These calculated values have been blurred a little, so none is exact

approximate DFT-HSE06 run on Si-I, C-Ge pair (C_{i}–Ge_{Si}) finished: binding energy (positive if they attract) (Ge_Si(0) + C_i(+1) → Ge_Si–C_i(+1)) = 0.28 eV